Properties predicted by machine learning for materials that may not exist (not first-principles results).

Calculations on Se vacancy in CdIn2Te3Se (P1) (in the growth that favours it most) with ML-r²SCAN with HSE06 band edges (remark: further charges may be stable) yield an E_form (EF at midgap) of 1.37 eV.
With ML-r2SCAN, we obtain for HfTiFe2 (Fm-3m, #225) an ωp of 3.68 eV.